ML estimates for materials that may not exist.

We ran ML-DFT-r2SCAN on monoclinic ScZn5In4AgPdRh6 (space group Pm, monoclinic) and found that its estimated band gap is 0.00 eV.